Learned estimates of DFT results (not calculations)

HfN on Si(001) was studied in ML-r2SCAN with HSE06 band edges (remark: this method failed a lab check), where its barrier height Φ_Bn equals 0.49 eV.
Within ML-DFT (r2SCAN), the (01-18) surface of Cs2Al3Zn3 in R-3m is found to have a work function Φ of 2.62 eV.